Learned estimates of DFT results for possibly hypothetical materials (not first-principles results).

[an ML model of the study of a defect (r2SCAN+rVV10, against HSE06's band edges)] lead(II) sulfide in Fm-3m, interstitial boron atom (remark: further charges may be stable): E_f(defect) at EF = (EV + EC)/2 for the most favorable chemical potentials = 2.1 eV
[ML-r2SCAN with HSE06 band edges] CaH2 in Pnma, La on Ca's site, in the growth that favours it most (remark: further charges may be stable): midgap formation energy = -0.5 eV
[ML-r2SCAN with HSE06 band edges] Li8TaNb7O24 in R3, interstitial F, in the growth that favours it most (remark: further charges may be stable): midgap formation energy = 2.3 eV
[ML-r2SCAN+rVV10 with HSE06 band edges] tin monoselenide in Pnma, selenium-site bromine, under the most favorable growth conditions for the defect (remark: further charges may be stable): midgap formation energy = 0.3 eV
[ML-r2SCAN with HSE06 band edges] LiAsSe2 in Cc, arsenic-site polonium, under the most favorable growth conditions for the defect (remark: further charges may be stable): midgap formation energy = 0.7 eV
[an ML model of the study of a defect (r2SCAN, against HSE06's band edges, with one trapped carrier's self-interaction removed)] Pb4Zr3HfO12 in I4mm, antisite zirconium on the lead sublattice (remark: further charges may be stable): E_f(defect) at EF = (EV + EC)/2 for the most favorable chemical potentials = 0.4 eV
[ML-r2SCAN with HSE06 band edges] CuMnO3 in C2/m, oxygen-site chlorine, under the most favorable growth conditions for the defect (remark: further charges may be stable): midgap formation energy = 1.7 eV
[ML-r2SCAN with HSE06 band edges] SrGeTeO6 in P312, Cl on O's site, in the growth that favours it most (remark: further charges may be stable): midgap formation energy = 1.6 eV